# ML estimates for materials that may not exist (not simulated directly)

ML-r²SCAN+rVV10 run on In8Se12S3 (space group C2/c) finished: hole effective mass m_h* = 1.97 m0
ML-r2SCAN meta-GGA run on AmBe₂Cs₅F₉H₄ (space group No. 5) finished: hole effective mass m_h* = 48 m0
ML-r2SCAN meta-GGA run on LiWLuO₄ (lithium tungsten lutetium oxide) (space group No. 74) finished: hole effective mass m_h* = 3.4 m0
ML-HSE06 with spin-orbit coupling where it matters, averaged at 300 K, over all directions run on EuZnS₂ (europium zinc sulfide) (space group No. 14) finished: direction-averaged hole mass from HSE06 = 15.9 m0
ML-r2SCAN meta-GGA run on Ag₃AsO₁₃W₃ (space group No. 2) finished: hole effective mass m_h* = 7.9 m0
ML-r2SCAN meta-GGA run on Hf₂MgSn₂O₉ (hafnium magnesium tin oxide) (space group No. 14) finished: hole effective mass m_h* = 4.1 m0
ML-r²SCAN+rVV10 run on Ag3GaI4 (space group P63/mmc) finished: hole effective mass m_h* = 0.75 m0
ML-r2SCAN meta-GGA run on AgF₁₀P₂Sb₃ (space group No. 1) finished: hole effective mass m_h* = 4.4 m0
ML-r²SCAN+rVV10 run on BaLaCuPoS2 (space group Cmcm) finished: hole effective mass m_h* = 0.63 m0
ML-r²SCAN+rVV10 run on AsCsInPRbS₇ (space group No. 12) finished: hole effective mass m_h* = 3.5 m0
ML-r²SCAN+rVV10 run on C4H12F6P10Si (space group Cc) finished: hole effective mass m_h* = 4.7 m0
ML-r2SCAN meta-GGA run on K4Al2Ga4Se11 (space group P-31c) finished: hole effective mass m_h* = 2.08 m0
ML-r2SCAN meta-GGA run on As₂Cd₃O₆ (space group No. 55) finished: hole effective mass m_h* = 2.17 m0
ML-r2SCAN meta-GGA run on Rb₂PdH₄ (rubidium palladium hydride) (space group No. 136) finished: hole effective mass m_h* = 23.8 m0
ML-r²SCAN+rVV10 run on GdH₂I₄La (space group No. 187) finished: hole effective mass m_h* = 1.62 m0
ML-r2SCAN meta-GGA run on Sr2AlSbS5 (space group Cmc21) finished: hole effective mass m_h* = 0.86 m0
ML-r2SCAN meta-GGA run on CdEr₂S₄ spinel finished: hole effective mass m_h* = 0.96 m0
ML-r2SCAN meta-GGA run on K₃TaF₈ (potassium tantalum fluoride) (space group No. 15) finished: hole effective mass m_h* = 24.4 m0
ML-r2SCAN meta-GGA run on LiGaTi₂O₆ (lithium gallium titanium oxide) (space group No. 146) finished: hole effective mass m_h* = 3.5 m0
ML-r²SCAN+U run on Cd2MnNpO6 (space group R-3) finished: hole effective mass m_h* = 1.39 m0
ML-r2SCAN meta-GGA run on LaTa2NbN6 (space group P-1) finished: hole effective mass m_h* = 1.25 m0
ML-r²SCAN+rVV10 run on Cs₂S₇Sb₄ (space group No. 15) finished: hole effective mass m_h* = 2.14 m0
ML-r²SCAN+U run on CaCoO₇P₂ (space group No. 2) finished: hole effective mass m_h* = 16.5 m0
ML-r2SCAN meta-GGA run on YBi₇Ti₁₆O₄₄ (yttrium bismuth titanium oxide) (space group No. 1) finished: hole effective mass m_h* = 5.3 m0
ML-r2SCAN meta-GGA run on KBe2(BO3)F2 (space group R-3c) finished: hole effective mass m_h* = 3.22 m0
ML-r²SCAN+U+rVV10 run on Br₈GeMnPb₂ (space group No. 10) finished: hole effective mass m_h* = 1.05 m0
ML-r²SCAN+rVV10 run on BaCdI4 (space group R-3m) finished: hole effective mass m_h* = 1.69 m0
ML-r²SCAN+U+rVV10 run on Mn₂BaO₃(OH)₂·H₂O (space group No. 29) finished: hole effective mass m_h* = 12.1 m0
ML-r2SCAN meta-GGA run on Cd₂Na₂O₁₂S₃ (space group No. 198) finished: hole effective mass m_h* = 23.3 m0
ML-r2SCAN meta-GGA run on KMo₂O₈Tc (space group No. 148) finished: hole effective mass m_h* = 7.0 m0
ML-r²SCAN+rVV10 run on B₃Ca₅Cs₃K₆N₆Sb₄ (space group No. 7) finished: hole effective mass m_h* = 1.48 m0
ML-r²SCAN+U run on Mn₃Cr₃Mo₂O₁₆ (manganese chromium molybdenum oxide) (space group No. 4) finished: hole effective mass m_h* = 7.5 m0